Calculated results with some random noise added

According to approximate HSE06, the complex formed by substitutional Be on the Al site and substitutional Sc on the Al site in wurtzite AlN [P63mc] has a pair binding energy ((Be_Al-Sc_Al)^{+1} from Be_Al^{0} + Sc_Al^{0} + h⁺, > 0 is attractive) of -0.17 eV.